Surrogate-model predictions

Compound; Functional; Work of separation per unit area [J m⁻²]
fluorite-type PtIn₂(110) on a hexagonal Pd₂Ge(10-10) substrate; surrogate r2SCAN+rVV10; 2.31
hexagonal Ru(0001) on an orthorhombic NiSi(001) substrate; surrogate r2SCAN+rVV10; 4.2